Surrogate-model predictions

| crystal | symmetry | case | theory | result |
|---|---|---|---|---|
| monoclinic HfO2 | P21/c | S on O's site next to Y on Hf's site | ML-estimated HSE06 | binding energy (positive if they attract) (S_O(+8) + Y_Hf(-1) → S_O–Y_Hf(+7)) 1.9 eV |
| 4H-SiC | P63mc | Mn on C's site next to O on C's site | ML-estimated HSE06 | binding energy (positive if they attract) (between neutral defects) 1.67 eV |